Values estimated by a neural network for known or invented materials

Ba₂CoO₂Cl [R3̄m] by ML-r²SCAN+rVV10 => splitting between the lowest and second-lowest conduction bands 0.38 eV